# Properties predicted by machine learning

[ML-r²SCAN+rVV10] I3 La1 Te6 in P63/mmc, temp. 300 K: percentage of lattice thermal conductivity from wave-like tunnelling = 19
[ML-r²SCAN+rVV10] KTmHgS3 in Cmcm, at 300 K: percentage of lattice thermal conductivity from wave-like tunnelling = 11
[ML-DFT (r2SCAN)] actinium sulfide (Ac2S3) in P-3m1, temp. 300 K: percentage of lattice thermal conductivity from wave-like tunnelling = 4
[ML-r²SCAN+rVV10] Cu2 S2 Sn1 Te2 Zn1 in C2, temp. 300 K: percentage of lattice thermal conductivity from wave-like tunnelling = 1